Values estimated by a neural network for known or invented materials:

formula & space group & case & theory & remark & result \\
\hline
Cu2ZnGeSeS3 & #1 & - & ML-r2SCAN+rVV10 & - & modulus of rigidity 36 GPa \\
Fe4Pd7Pt intermetallic & #164 & - & ML-r2SCAN, quasi-harmonic to first order & - & average linear CTE at 300 K (r2SCAN) 13 ppm/°C \\
Mg4Cu3Au intermetallic & #123 & - & ML-DFT (r2SCAN) & - & K0 81 GPa \\
Zr5MnSc3 intermetallic & #189 & - & ML-DFT (r2SCAN) & - & modulus of rigidity 38 GPa \\
MgZrPd2Zn2 intermetallic & #164 & - & ML-DFT (r2SCAN) & - & ωp 5.3 eV \\
Zn4TeSe3 & #215 & Co_Zn defect & ML-r2SCAN+rVV10 with HSE06 band edges & further charges may be stable & transition level ε(0/+1) measured from the VBM 0.0 eV \\
LaSiF7 & #11 & - & ML-DFT (r2SCAN) & - & E_f -3.8 eV per atom \\
potassium gold tantalum sulfide K2AuTaS4 & #70 & v_Au defect & ML-r2SCAN+rVV10 with HSE06 band edges & further charges may be stable & transition level ε(0/+1) measured from the VBM 0.2 eV \\